ML-r²SCAN gives a dilute Al dopant in Co (space group P6₃/mmc) an impurity solution energy relative to its pure element of -0.83 eV.